formula & space group & case & method & result \\
\hline
KMo5Se2Au8 & P-1, no. 2 & - & ML-revTPSS & formation energy -0.12 eV/atom \\
Ag2CaN4O12 & P-1, no. 2 & neutral missing N atom (v_N), N-rich & ML-r²SCAN & formation energy 2.22 eV \\